Estimates, from a fitted model

For each compound: ML-estimated a-axis lattice constant [Å]; ML-estimated Young modulus [GPa]; ML-estimated thermal conductivity [W/(cm K)]
Er₄GeCd (F4̄3m, cubic) is 9.75 90 0.0106
ScBaSbO (P4/nmm) is 4.441 76 0.0231
YbPd₅ (P6/mmm, hexagonal) is 5.153 149 0.342
LaAs0.99P0.01 (Fm-3m) is 6.261 97 0.0300
Sn₀.₉₉Ga₀.₀₁O₂ (P4₂/mnm, tetragonal) is 4.689 261 0.81
SrIrSn3 (I4mm) is 4.976 72 0.154
AgBiSe₁.₁S₀.₉ (Fm3̄m, cubic) is 4.453 49.3 0.00382
Ge₁₂Ir₄Lu (Im3̄, cubic) is 8.44 124 0.0482
AgRhF₆ (R3̄, rhombohedral) is 5.194 29.1 0.0195
B₂H₂SeN (I4/mmm, tetragonal) is 6.80 29.6 0.051
TiSi₂Tl₀.₉₆Sb₀.₀₄ (Fm3̄m, cubic) is 5.861 127 0.162
Ho2NdO2 (I4/mmm) is 4.130 110 0.126
TmGeRu₂ (Fm3̄m, cubic) is 6.51 220 0.218
LaCuS₀.₉₂Se₀.₀₈O (P4/nmm, tetragonal) is 4.045 111 0.0209
BiNiCe (P2₁3, cubic) is 6.287 94 0.0206
Ba₂NiRuO₆ (P3̄m1, trigonal) is 5.943 138 0.0185
NiPdF₆ (R3̄, rhombohedral) is 4.918 75 0.0387
Sb₂Te₂.₇₆Se₀.₂₄ (R3̄m, rhombohedral) is 4.220 48.0 0.0105
Ag9TbTe6 (I4/mcm) is 10.65 40.5 0.00273
Ca₂YBiO₆ (Fm3̄m, cubic) is 7.44 170 0.0279
Mn₂.₅Pt₀.₅In (P4̄3m, cubic) is 5.987 117 0.067
YbY (R3̄m, rhombohedral) is 4.302 34.5 0.109
BaSnP (P4/nmm, tetragonal) is 4.598 58 0.094
NdB₂ (P6/mmm, hexagonal) is 3.393 268 0.302